Output of a DFT surrogate for real and hypothetical materials (not first-principles results).

Crystal & Symmetry & Case & Method & Phonon frequency at which cumulative κ_lat reaches 90% of the total [cm^-1] \\
\hline
neodymium scandium oxide & R3c & evaluated at temperature T = 300 K & ML-r²SCAN+U & 233 \\